Estimates for ideal, clean interfaces

According to surrogate r²SCAN+rVV10, Pm3̄n W(100) covered by Ibam Ti₆Ge₅(010) has a work of interfacial separation of 4.37 J m-2.